Surrogate-model predictions

An Ag_Hf-S_O pair in m-HfO2 was studied in ML-HSE (remark: shallow levels aren't counted), where its (5+/3+) transition level above the valence band equals 1.07 eV.

A Sc_Si-Cl_i pair in 3C-SiC in F-43m, cubic was studied in ML-HSE, where its pair binding energy (Sc_Si^{0} + Cl_i^{1+} ⇌ (Sc_Si-Cl_i)^{1+}, energy released on pairing) equals 1.08 eV.

Within surrogate HSE, a N_O-Ni_i pair in theta-Al2O3 is found to have a pair binding energy (neutral pair from neutral constituents, energy released on pairing) of 2.38 eV.